Estimates, from a fitted model

Table. ML-estimated elastic constant C33 [GPa].
F₅FeINiRb: 60
TiB₁.₈₇₁₅Ge₀.₀₉₈₅: 439
BHoSb: 175
Cs3N: 24.1
R-3m Gd0.02Nd0.98Se2Br: 58
lithium potassium molybdate (KLiMoO₄): 44.6
Ge₂Mn₃NiY₃: 125
Al₂CLuW₂: 324
O₉Ru₂Sr₃Y: 233
TmGa4NiGe2: 151
Sc₀.₃₇Al₀.₆₃N: 243
P63/m Ca5P3O12Br: 175
tin carbide (SnC): 244
Se₀.₅₉Te₀.₄₁: 79
molybdenum monocarbide (MoC) (#187): 872
P-6m2 AlSe: 31.0